Compound & Symmetry & Functional & Energy offset between the first and second valence bands [eV] \\
\hline
KLuZnS3 & Cmcm & ML-r²SCAN+rVV10 & 0.01 \\
C12H20ClN5 & P-1 & ML-r²SCAN+rVV10 & 0.02 \\
F$_{6}$I$_{3}$P & P-1 & ML-r²SCAN+rVV10 & 0.27 \\
CdMg2AsP & I4mm & ML-DFT-r2SCAN & 0.01 \\
Ba$_{6}$P$_{3}$Sb & I-42d & ML-r²SCAN+rVV10 & 0.00 \\
hafnium titanium oxide (HfTi$_{3}$O$_{8}$) & P1 & ML-DFT-r2SCAN & 0.06 \\
GeO$_{8}$S$_{2}$ & C2/m & ML-r²SCAN+rVV10 & 0.08 \\
Cu$_{3}$Pd$_{2}$Rb$_{3}$Te$_{4}$W$_{2}$ & R-3m & ML-r²SCAN+rVV10 & 0.12 \\
Ag3 Ce1 Ge2 K7 O15 Sr1 & P$\bar{1}$ & ML-DFT-r2SCAN & 0.09 \\
magnesium manganese chromium selenide (MgMnCr$_{4}$Se$_{8}$) & F-43m & ML-r²SCAN+rVV10 & 0.00 \\
Ag$_{2}$O$_{7}$S$_{2}$ & P-1 & ML-DFT-r2SCAN & 0.03 \\
technetium zirconium fluoride (TcZrF$_{8}$) & P2$_{1}$/c & ML-DFT-r2SCAN & 0.00 \\